Throughout this document, values are a machine-learned model's estimates of what the named functional would produce, not calculations or measurements. Some random noise has been added.

For wurtzite AlN containing one Si atom in place of a host N atom and Ni on the Al sublattice as nearest neighbours, we find the ML-estimated HSE06 pair binding energy (neutral charge states, negative if unbound) to be 4.12 eV.
Note on a pair of adjacent defects in AlAs (F-43m) comprising substitutional W on the Al site and a vacant Al site: pair binding strength (energy by which the neutral pair lies below its separate neutral constituents) with ML-estimated HSE06 is 1.0 eV.
Using ML-estimated HSE06, we find that the neutral-pair binding energy for Ta at an interstitial site adjacent to a single Co interstitial in anatase TiO2 is 0.15 eV.
The short answer is that the ML-estimated HSE06 neutral-pair binding energy (positive when the pair is more stable than its separate neutral parts) for C occupying one Ga site in the first coordination shell of Br at a site normally held by N in wurtzite GaN is 2.01 eV.
For a single N interstitial adjacent to Ca on the In sublattice in InGaZnO4, the ML-estimated HSE06 neutral binding energy (referenced to the two isolated neutral defects, positive if pairing is favoured) is 1.6 eV.
In the case of the nearest-neighbour pair of the Ru interstitial and interstitial Hf in 3C-SiC, the pair binding strength (energy by which the neutral pair lies below its separate neutral constituents) from ML-estimated HSE06 is about 2.83 eV.
The ML-estimated HSE06 functional places the neutral complex binding energy for Br occupying one O site next to the V_O defect in litharge-type SnO at about 0.87 eV.
This section concerns the nearest-neighbour pair of an extra W atom between lattice sites and interstitial Nb in bulk 2H-WS2, whose binding energy (cost of moving the two defects far apart, all species neutral) in ML-estimated HSE06 is about 1.17 eV.
Q: What is the ML-estimated HSE06 neutral complex binding energy for one Y atom in place of a host Hf atom with the S_O substitutional defect as its nearest neighbour in HfZrO4? A: about 0.7 eV.
Checked the ML-estimated HSE06 binding energy (energy released when two neutral defects form a neutral pair) for B occupying one Al site and the N_i defect side by side in α-Al2O3 and got 1.78 eV.
In ML-estimated HSE06, the pairing energy (isolated neutral defects minus neutral pair, positive if bound) associated with the O vacancy and Sc occupying one Zn site in adjacent positions in the wurtzite ZnO lattice is about -0.1 eV.
For reference, the ML-estimated HSE06 neutral-pair binding energy (positive when the pair is more stable than its separate neutral parts) for a complex of a single Bi atom replacing Zn and a single vanadium interstitial at nearest-neighbour separation in wurtzite ZnO is 0.7 eV.
Result for a pair of adjacent defects in rutile GeO2 comprising a single Sr atom replacing Ge and S on the O sublattice, ML-estimated HSE06 level, neutral binding energy (referenced to the two isolated neutral defects, positive if pairing is favoured): 0.90 eV.
If ML-estimated HSE06 is used for one W atom in place of a host Ga atom next to a single Ca atom replacing Ga in In0.5Ga0.5As, with In and Ga in alternate (001) planes (the real alloy is mostly random), the resulting defect-pair binding energy (all species neutral, positive for attraction) is 0.83 eV.
Using ML-estimated HSE06, we find that the neutral-pair binding energy (positive when the pair is more stable than its separate neutral parts) for the Ca-on-Ga substitution paired with the Sr-on-In substitution at nearest-neighbour distance in crystalline InGaZnO4, with Ga and Zn ordered in rows is 0.1 eV.
Within ML-estimated HSE06, the neutral-pair binding energy (positive when the pair is more stable than its separate neutral parts) for a single S interstitial and one Zn atom in place of a host Al atom side by side in zinc-blende AlAs comes to 0.5 eV.
Our ML-estimated HSE06 estimate of the binding energy (cost of moving the two defects far apart, all species neutral) for vanadium substituting for Zr and interstitial Ag in adjacent positions in the monoclinic ZrO2 lattice is 1.17 eV.
The ML-estimated HSE06 data give the neutral complex binding energy for Co at a site normally held by Y immediately neighbouring one Sc atom in an interstitial position in bixbyite Y2O3 as 4.8 eV.
